However they are worded, all statements below give machine-learned estimates of the named method's results, not calculations or measurements. Some random noise has been added.

Going by estimated r2SCAN, the interfacial dopant segregation energy for a single F interstitial at the interface between YGe and SiGe(110) (remark: an idealized interface) should be -2.39 eV.
Checked the estimated HSE06 capture energy (drop in energy on adding one neutral interstitial to the neutral cluster) for a dopant-vacancy complex of composition Se4V in germanium after capturing one Hf atom in an interstitial position and got 1.9 eV.
Using estimated r2SCAN+rVV10, we find that the relaxed work of adhesion for Fe(110) on Sc2O3(110) (bixbyite structure) with 4.4 Mg atoms per square nanometre between them (remark: this method failed a lab check: a work of adhesion's change between two substrates) is 1.62 J/m².
System: Ir(111) on rutile-type RuO2(101) with an amount of N equivalent to 2/3 ML trapped beneath the film (remark: not checked against measurements); functional: estimated r2SCAN; work of separation after relaxation: 0.90 J/m².
